cubic BeZr3N4 [Pm-3m, cubic]; ML-r²SCAN; G 156 GPa
RbGe3BiTe5 [P-1]; ML-r²SCAN; G 9.7 GPa
tetragonal Zn3Sn8Ir14O12 [I4/mmm, tetragonal]; ML-r²SCAN; G 71 GPa
monoclinic Y5NbMo2O16 [P21, monoclinic]; ML-r²SCAN; G 60 GPa